Estimated by a model fitted to DFT

Task: estimate the ML-r²SCAN+rVV10 result for a Ti₃InN(100)/RuAl(110) stack.
Answer: interfacial work of separation 4.23 J/m^2

Q: What does ML-r²SCAN+rVV10 give for Pnma SrNbO3(010) on P-43m Cu3NbSe4(110) (remark: this method failed a lab check: work of separation)?
A: The interfacial work of separation is 0.95 J/m^2.

Task: estimate the ML-r²SCAN+rVV10 result for a BaAg₅(101̄0)/In(101) stack.
Answer: interfacial work of separation 1.42 J/m^2

Q: What does ML-r²SCAN+rVV10 give for a SrSiO₃(111̄)/ZnSb₂O₆(101) stack?
A: The interfacial work of separation is 1.1 J/m^2.

Q: What does ML-r²SCAN+rVV10 give for a Pd(111)/MgI₂(0001) stack (remark: this method failed a lab check: work of separation)?
A: The interfacial work of separation is 0.63 J/m^2.

Q: What does ML-r²SCAN+rVV10 give for a ScAl₃(111)/SrPd₂(111) stack?
A: The interfacial work of separation is 2.43 J/m^2.

Task: estimate the ML-r²SCAN+rVV10 result for P63/mcm Hf5Si3(10-11) on I41/amd TbVO4(100) (remark: this method failed a lab check: work of separation).
Answer: interfacial work of separation 2.08 J/m^2

Q: What does ML-r²SCAN+rVV10 give for a Tc(101̄0)/TiW(100) [bcc (100)] stack?
A: The interfacial work of separation is 4.86 J/m^2.

Task: estimate the ML-r²SCAN+rVV10 result for a Pd(001)/Y₂SiO₅(001) stack (remark: this method failed a lab check: a work of adhesion's change between two substrates).
Answer: interfacial work of separation 1.12 J/m^2

Q: What does ML-r²SCAN+rVV10 give for Pt(111) on B-ended ScB2(0001) (aluminium diboride structure) (remark: this method has passed no lab check, and failed one on pairs that react)?
A: The interfacial work of separation is 4.76 J/m^2.

Task: estimate the ML-r²SCAN+rVV10 result for an Y(0001)/CoSi₂(110) stack (remark: this method has passed no lab check, and failed one on pairs that react).
Answer: interfacial work of separation 3.32 J/m^2

Task: estimate the ML-r²SCAN+rVV10 result for a ScPO₄(100)/YOF(0001) stack.
Answer: interfacial work of separation 0.61 J/m^2

Q: What does ML-r²SCAN+rVV10 give for a CaZn₂P₂(0001)/rhombohedral MoS₂(0001) stack?
A: The interfacial work of separation is 0.35 J/m^2.

Task: estimate the ML-r²SCAN+rVV10 result for a ScAl₃(110)/Na(110) stack.
Answer: interfacial work of separation 0.98 J/m^2

Task: estimate the ML-r²SCAN+rVV10 result for a ZnTe(110)/CuRhO₂(101̄4) stack.
Answer: interfacial work of separation 1.05 J/m^2

Q: What does ML-r²SCAN+rVV10 give for a Pd(111)/brookite-type TiO₂(110) stack (remark: this method failed a lab check: a work of adhesion's change between two substrates)?
A: The interfacial work of separation is 1.02 J/m^2.

Q: What does ML-r²SCAN+rVV10 give for a ZrSi(010)/Ta₂O₅(110) stack (remark: this method failed a lab check: work of separation)?
A: The interfacial work of separation is 1.01 J/m^2.

Q: What does ML-r²SCAN+rVV10 give for an InGaP₂(100) [zincblende (110)]/Ca₃WO₆(101̄) stack?
A: The interfacial work of separation is 1.26 J/m^2.

Q: What does ML-r²SCAN+rVV10 give for a PtCoO₂(112̄0)/ZrN(100) stack?
A: The interfacial work of separation is 2.87 J/m^2.

Q: What does ML-r²SCAN+rVV10 give for a tetragonal YSi₂(101)/KSmS₂(101̄1) stack (remark: this method failed a lab check: work of separation)?
A: The interfacial work of separation is 0.95 J/m^2.

Task: estimate the ML-r²SCAN+rVV10 result for a K₂Te(110)/AlInP₂(112) [zincblende (110)] stack.
Answer: interfacial work of separation 0.66 J/m^2

Q: What does ML-r²SCAN+rVV10 give for a cubic ZrO₂(111)/BaI₂(001) stack?
A: The interfacial work of separation is 0.38 J/m^2.

Q: What does ML-r²SCAN+rVV10 give for a CoB(110)/CsPbCl₃(100) stack (remark: this method failed a lab check: work of separation)?
A: The interfacial work of separation is 1.03 J/m^2.

Task: estimate the ML-r²SCAN+rVV10 result for a Mo₅Si₃(110)/CoGa(110) stack.
Answer: interfacial work of separation 3.63 J/m^2